Machine-learning estimates (not simulated directly).

According to ML-r²SCAN, BaMg$_2$Ta (space group Cmcm, no. 63) (remark: probably metallic, and in good metals electrons carry most of the heat) has a minimum lattice thermal conductivity of 0.422 W/(m K).
According to ML-r²SCAN, LaSbSi (space group P4/nmm, no. 129) (remark: probably metallic, and in good metals electrons carry most of the heat) has a minimum lattice thermal conductivity of 0.547 W/(m K).
According to ML-r²SCAN, Zn3Mo2Se9 (space group P21/m) has a minimum lattice thermal conductivity of 0.395 W/(m K).
According to ML-r²SCAN+rVV10, As$_2$GeLa$_4$Se (space group P2/m, no. 10) (remark: probably metallic, and in good metals electrons carry most of the heat) has a minimum lattice thermal conductivity of 0.564 W/(m K).
At the ML-r²SCAN level, MgCuAs3 (space group I4mm) (remark: probably metallic, and in good metals electrons carry most of the heat) shows a minimum lattice thermal conductivity of 0.575 W/(m K).
According to ML-r²SCAN, Ag$_4$Ge$_6$Rh$_7$ (space group Im-3m, no. 229) (remark: probably metallic, and in good metals electrons carry most of the heat) has a minimum lattice thermal conductivity of 0.89 W/(m K).
At the ML-r²SCAN level, B$_2$ClGdO$_6$Sr$_2$ (space group P2$_1$/m, no. 11) shows a minimum lattice thermal conductivity of 0.99 W/(m K).
At the ML-r²SCAN+U level, Mg$_5$O$_{30}$Ta$_{13}$ (space group Cm, no. 8) shows a minimum lattice thermal conductivity of 1.24 W/(m K).
At the ML-r²SCAN level, Ba$_3$Ga$_3$Mg (space group P4/mmm, no. 123) (remark: probably metallic, and in good metals electrons carry most of the heat) shows a minimum lattice thermal conductivity of 0.360 W/(m K).
According to ML-r²SCAN, AlCeGe (space group P-62m, no. 189) (remark: probably metallic, and in good metals electrons carry most of the heat) has a minimum lattice thermal conductivity of 0.745 W/(m K).
According to ML-r²SCAN, Al$_5$Ga$_3$MgRh$_3$ (space group I-42m, no. 121) (remark: probably metallic, and in good metals electrons carry most of the heat) has a minimum lattice thermal conductivity of 1.02 W/(m K).
According to ML-r²SCAN, BeKMoS$_3$ (space group Cmcm, no. 63) has a minimum lattice thermal conductivity of 0.793 W/(m K).
At the ML-r²SCAN+rVV10 level, Bi$_2$La$_6$Sb$_3$ (space group I-42d, no. 122) (remark: probably metallic, and in good metals electrons carry most of the heat) shows a minimum lattice thermal conductivity of 0.405 W/(m K).
According to ML-r²SCAN+U, CsFe$_2$O$_{16}$V$_5$ (space group Pc, no. 7) has a minimum lattice thermal conductivity of 0.86 W/(m K).
According to ML-r²SCAN, GaTa (space group P2$_1$3, no. 198) (remark: probably metallic, and in good metals electrons carry most of the heat) has a minimum lattice thermal conductivity of 0.85 W/(m K).
According to ML-r²SCAN, CoCu$_4$V$_5$ (space group P-3, no. 147) (remark: probably metallic, and in good metals electrons carry most of the heat) has a minimum lattice thermal conductivity of 1.21 W/(m K).
At the ML-r²SCAN+rVV10 level, Ag$_2$InS$_4$Yb (space group Pmn2$_1$, no. 31) shows a minimum lattice thermal conductivity of 0.436 W/(m K).
According to ML-r²SCAN, La3CoGe3 (space group Imm2) (remark: probably metallic, and in good metals electrons carry most of the heat) has a minimum lattice thermal conductivity of 0.565 W/(m K).
According to ML-r²SCAN, Ba$_2$Bi$_2$RuSbSr (space group P3m1, no. 156) (remark: probably metallic, and in good metals electrons carry most of the heat) has a minimum lattice thermal conductivity of 0.315 W/(m K).
According to ML-r²SCAN, Cu$_5$Ga$_8$Ru$_6$Sc$_6$Sn (space group Cmmm, no. 65) (remark: probably metallic, and in good metals electrons carry most of the heat) has a minimum lattice thermal conductivity of 1.02 W/(m K).
At the ML-r²SCAN level, AlZr$_2$ (space group I4/mcm, no. 140) (remark: probably metallic, and in good metals electrons carry most of the heat) shows a minimum lattice thermal conductivity of 0.829 W/(m K).
At the ML-r²SCAN+rVV10 level, La4GeScTe2 (space group P2/m) (remark: probably metallic, and in good metals electrons carry most of the heat) shows a minimum lattice thermal conductivity of 0.460 W/(m K).
At the ML-r²SCAN level, As$_2$CuO$_8$Sr$_2$ (space group P-1, no. 2) shows a minimum lattice thermal conductivity of 0.88 W/(m K).
According to ML-r²SCAN, CdTaYb (space group P-62m, no. 189) (remark: probably metallic, and in good metals electrons carry most of the heat) has a minimum lattice thermal conductivity of 0.472 W/(m K).